- melt-quenched amorphous 41.8La2O3–31.2SiO2–27SrO (mol%): an ML model of a learned potential density 5.20 g/cm³
- amorphous Ga27Se73: an ML model of a learned potential density 4.43 g/cm³
- melt-quenched amorphous 76.5SiO2–21.4SrO–2Al2O3 (mol%): an ML model of a learned potential density 2.74 g/cm³
- melt-quenched amorphous 28.2La2O3–53.8TiO2–17.9SiO2 (mol%): an ML model of a learned potential density 5.05 g/cm³
- amorphous Si58Y37Al5 oxynitride with 10% N: an ML model of a learned potential density 3.53 g/cm³
- melt-quenched amorphous Si0.78Sc0.15Sr0.07O1.108N0.498: an ML model of a learned potential density 2.88 g/cm³
- melt-quenched amorphous As30Sb13S57: an ML model of a learned potential density 3.37 g/cm³
- amorphous Si27Sb5Te56Se12: an ML model of a learned potential density 4.30 g/cm³
- amorphous La47Si30Ti23 oxide: an ML model of a learned potential density 4.83 g/cm³
- amorphous Al43Sc35Si22 oxide: an ML model of a learned potential density 3.06 g/cm³
- melt-quenched amorphous Ge19Se81: an ML model of a learned potential density 3.96 g/cm³
- melt-quenched amorphous Ga31S23Se34Te12: an ML model of a learned potential density 4.30 g/cm³
- amorphous Al55Si23La22 oxide: an ML model of a learned potential density 3.66 g/cm³
- melt-quenched amorphous As22S13Se65: an ML model of a learned potential density 3.92 g/cm³
- amorphous Al71Si19Ti10 oxide: an ML model of a learned potential density 2.86 g/cm³
- melt-quenched amorphous Al0.5Si0.38La0.12O0.881N0.54: an ML model of a learned potential density 3.47 g/cm³
- amorphous As14Si19S47Te20: an ML model of a learned potential density 2.94 g/cm³
- amorphous Si57Al26Sc17 oxide: an ML model of a learned potential density 2.54 g/cm³
- melt-quenched amorphous 56.1SiO2–22Ta2O5–22TiO2 (mol%): an ML model of a learned potential density 4.14 g/cm³
- melt-quenched amorphous Si13Ga7S80: an ML model of a learned potential density 1.98 g/cm³
- melt-quenched amorphous Si0.62Y0.35Ti0.03O0.932N0.596: an ML model of a learned potential density 3.74 g/cm³
- melt-quenched amorphous Ge41As22Si10Se20S7: an ML model of a learned potential density 4.34 g/cm³
- melt-quenched amorphous Ge67Ga4Si4Se21Te4: an ML model of a learned potential density 4.77 g/cm³
- amorphous Te72La28 oxide: an ML model of a learned potential density 5.00 g/cm³